Output of a DFT surrogate for possibly hypothetical materials (not simulated directly)

We ran ML-r²SCAN+rVV10 shifted to the HSE06 gap on Ba₃CeCrS₆ (space group R3̄c, no. 167) and found that its ordinary refractive index at 589 nm is 2.35. When SrZnB₂O₅ (space group C2, no. 5) is calculated with ML-r²SCAN, the mean vibrational frequency is 515 1/cm. We ran ML-r²SCAN on Hf3Co5B2 (space group P4/mbm) and found that its formation energy per atom including spin-orbit coupling is -0.48 eV per atom. We ran ML-r²SCAN+rVV10 on Ra(ClO₃)₂ (space group C2/c, no. 15) and found that its estimated volumetric deformation potential of the energy gap is 0.42 eV. We ran ML-r²SCAN on Sm₃Se₂Cl₅ (space group Pnma, no. 62) and found that its heat capacity per unit mass at constant volume and 298 K is 0.299 J/g·K. We ran ML-r²SCAN on Ru₁₂ZnAl₃ (space group P4/mmm, no. 123) and found that its reflectance (λ = 550 nm) is 69.2 %. We ran ML-r²SCAN and r²SCAN+rVV10 on Cu₂Si₃Ge₆Mo₂S₂₂ (space group C2/c, no. 15) and found that its lattice contribution to the static dielectric constant is 1.83. We ran ML-r²SCAN on a neutral O vacancy (V(O)) in LaErO₃ (space group Pnma, no. 62) (at the O-rich extreme) and found that its defect formation energy (no ionic relaxation) is 7.0 eV.